Estimated by a model fitted to DFT

Within estimated r2SCAN, Si interstitial [0] in zinc-blende GaP is found to have a rate-limiting migration barrier of 0.78 eV.
Within estimated r2SCAN, the I interstitial [-1] in SiC (P63mc) (4H) is found to have a migration barrier of 2.05 eV.
Interstitial Zr diffusion in GaN (P63mc) (wurtzite, charge +3) was studied in ML-predicted r2SCAN, where its migration barrier equals 1.65 eV.